Within ML-r2SCAN shifted to the HSE06 gap, Rb₃PbF₇ (Cm, No. 8) is found to have a predicted absorption onset relative to the band gap of 0.405 eV. Within ML-r2SCAN+rVV10 shifted to the HSE06 gap, Si₁₀H₁₄N₂O₆ (P-1, No. 2) is found to have a predicted absorption onset relative to the band gap of 0.164 eV. Within ML-r2SCAN+rVV10 shifted to the HSE06 gap, LiTlO (C2/m, No. 12) is found to have a predicted absorption onset relative to the band gap of 0.638 eV. tantalum dioxychloride (Cmcm, No. 63) was studied in ML-r2SCAN+rVV10 shifted to the HSE06 gap, where its predicted absorption onset relative to the band gap equals 0.324 eV. Within ML-r2SCAN shifted to the HSE06 gap, Ba2V7O18 (P-1) is found to have a predicted absorption onset relative to the band gap of 0.058 eV. Within ML-r2SCAN+rVV10 shifted to the HSE06 gap, C7H5MgNO5 (P21/c) is found to have a predicted absorption onset relative to the band gap of 0.056 eV. FrNiCu₃O₈ (C2/m, No. 12) was studied in ML-r2SCAN+U shifted to the HSE06 gap, where its predicted absorption onset relative to the band gap equals 0.153 eV. Within ML-r2SCAN+rVV10 shifted to the HSE06 gap, Ba4Ra2Te3Se2S (R-3m) is found to have a predicted absorption onset relative to the band gap of 0.322 eV. Sn₄Pb₂NClO₁₄ (C2, No. 5) was studied in ML-r2SCAN shifted to the HSE06 gap, where its predicted absorption onset relative to the band gap equals 0.426 eV. Within ML-r2SCAN shifted to the HSE06 gap + spin-orbit coupling, YbBePO5 (P3221) is found to have a predicted absorption onset relative to the band gap of 0.000 eV. Within ML-r2SCAN+rVV10 shifted to the HSE06 gap, (BrO2)SbF6 (P2/c) is found to have a predicted absorption onset relative to the band gap of 0.044 eV. Mn2Ge(BO3)2 (R-3) was studied in ML-r2SCAN+U+rVV10 shifted to the HSE06 gap, where its predicted absorption onset relative to the band gap equals 0.162 eV. SrPa₂N₄ (Fd-3m, No. 227) was studied in ML-r2SCAN shifted to the HSE06 gap, where its predicted absorption onset relative to the band gap equals 0.252 eV. KClF₂ (R-3m, No. 166) was studied in ML-r2SCAN shifted to the HSE06 gap, where its predicted absorption onset relative to the band gap equals 1.398 eV. Cs₃Ga₁₃As₁₀ (P4₂/mmc, No. 131) was studied in ML-r2SCAN shifted to the HSE06 gap, where its predicted absorption onset relative to the band gap equals 0.467 eV. Si₁₅H₂₃NO (C2, No. 5) was studied in ML-r2SCAN+rVV10 shifted to the HSE06 gap, where its predicted absorption onset relative to the band gap equals 0.089 eV.